Surrogate-model predictions for real and hypothetical materials (not simulated directly):

Formula  Symmetry  Method  Bulk resistivity × electron mean free path [×10⁻¹⁶ Ω m²]
Au4Ti3  No. 139  ML-r2SCAN meta-GGA  23